Estimates for ideal, clean interfaces

Fm-3m Cu(111) on P4/mbm V3B2(100) | ML-r²SCAN+rVV10 | work of separation: 4.09 J/m^2
marcasite-type CuSe₂ (010)/monoclinic NbSb₂ (20-1) interface | ML-r²SCAN+rVV10 | work of separation: 0.72 J/m^2
cubic Laves phase NdPt₂ (100)/anti-PbCl2-type Cs₂S (100) interface | ML-r²SCAN+rVV10 (remark: this method failed a lab check: work of separation) | work of separation: 0.94 J/m^2
Fd-3m NdMg2(100) on Cmcm YGe3(010) | ML-r²SCAN+rVV10 | work of separation: 2.67 J/m^2
rhombohedral MoB₂ (10-11)/monoclinic SrGa₄O₇ (001) interface | ML-r²SCAN+rVV10 (remark: this method failed a lab check: work of separation) | work of separation: 2.42 J/m^2
hexagonal Sc₅Si₃ (10-10)/cubic InSb (110) interface | ML-r²SCAN+rVV10 (remark: this method failed a lab check: work of separation) | work of separation: 1.68 J/m^2
R-3m Y2C(10-14) on C2/c Cu6Sn5(001) | ML-r²SCAN+rVV10 | work of separation: 2.33 J/m^2
hexagonal Hf₅Si₃ (0001)/fcc Ac (100) interface | ML-r²SCAN+rVV10 | work of separation: 2.46 J/m^2
tetragonal LaCuOSe (100)/β-Mg₂Si (110) interface | ML-r²SCAN+rVV10 | work of separation: 0.91 J/m^2
P21/c Ca3WO6(10-1) on P-3m1 Pr2O2Se(01-11) | ML-r²SCAN+rVV10 | work of separation: 1.34 J/m^2
cubic CdF₂ (111)/cubic BP (111)B interface | ML-r²SCAN+rVV10 | work of separation: 0.85 J/m^2
La (001)/B-terminated ScB₂ (0001) | ML-r²SCAN+rVV10 (remark: this method has passed no lab check, and failed one on pairs that react) | work of separation: 4.42 J/m^2
δ-ZnCl₂ (100)/orthorhombic Li₂PdO₂ (001) interface | ML-r²SCAN+rVV10 | work of separation: 0.65 J/m^2
cubic RbBr (100)/orthorhombic antiperovskite Sr₃SiO (010) interface | ML-r²SCAN+rVV10 | work of separation: 0.47 J/m^2
bcc Nb (100)/L12 VIr₃ (100) interface | ML-r²SCAN+rVV10 | work of separation: 5.27 J/m^2
cubic LaRh₂ (110)/hexagonal Mg (10-10) interface | ML-r²SCAN+rVV10 | work of separation: 2.49 J/m^2
M'-GdTaO₄ (001)/orthorhombic SrH₂ (100) interface | ML-r²SCAN+rVV10 | work of separation: 1.4 J/m^2
hexagonal TaB₂ (10-12)/rhombohedral CaGa₂As₂ (11-20) interface | ML-r²SCAN+rVV10 (remark: this method failed a lab check: work of separation) | work of separation: 2.34 J/m^2
Pm-3m KMgF3(100) on C2/m Ga4GeO8(20-1) | ML-r²SCAN+rVV10 | work of separation: 0.37 J/m^2
CoAl (110)/VSi-terminated V₃Si (001) | ML-r²SCAN+rVV10 (remark: this method has passed no lab check, and failed one on pairs that react) | work of separation: 4.36 J/m^2
rhombohedral Cs₂O (0001)/tetragonal KInTe₂ (100) interface | ML-r²SCAN+rVV10 | work of separation: 0.32 J/m^2
Li(110) on YVO4(110) (zircon structure) | ML-r²SCAN+rVV10 (remark: this method failed a lab check: a work of adhesion's change between two substrates) | work of separation: 1.3 J/m^2
β′-NbRu (111)/L21 Co₂MnSn (100) interface | ML-r²SCAN+rVV10 | work of separation: 4.81 J/m^2
tetragonal CoPt (001)/bcc Na (110) interface | ML-r²SCAN+rVV10 | work of separation: 1.89 J/m^2
hexagonal NbSe₂ (0001)/trigonal CdAs₂O₆ (10-11) interface | ML-r²SCAN+rVV10 (remark: this method failed a lab check: work of separation) | work of separation: 0.26 J/m^2
CuZn (110)/WO₃ (010) | ML-r²SCAN+rVV10 (remark: this method failed a lab check: a work of adhesion's change between two substrates) | work of separation: 0.84 J/m^2
CsCl-type LiTl (110)/orthorhombic BaZnF₄ (010) interface | ML-r²SCAN+rVV10 (remark: this method failed a lab check: work of separation) | work of separation: 0.67 J/m^2
tetragonal FePt (001)/monoclinic PbTi₃O₇ (100) interface | ML-r²SCAN+rVV10 (remark: this method failed a lab check: work of separation) | work of separation: 1.09 J/m^2
cubic ZrRu (110)/trigonal SnSe₂ (0001) interface | ML-r²SCAN+rVV10 (remark: this method failed a lab check: work of separation) | work of separation: 2.81 J/m^2
Cr (110)/TiC (110) | ML-r²SCAN+rVV10 (remark: this method has passed no lab check, and failed one on pairs that react) | work of separation: 4.75 J/m^2
hexagonal Cd (10-10)/monoclinic V₂Se₉ (110) interface | ML-r²SCAN+rVV10 (remark: this method failed a lab check: work of separation) | work of separation: 0.86 J/m^2
rhombohedral Ti₈C₅ (01-12)/tetragonal BiOF (001) interface | ML-r²SCAN+rVV10 (remark: this method failed a lab check: work of separation) | work of separation: 2.08 J/m^2